Surrogate-model predictions

According to ML-predicted hybrid DFT (HSE06), In on Hf's site next to Nb on Hf's site in monoclinic HfO2 (P21/c) has a binding energy (neutral defects, positive means attraction) of 3.52 eV.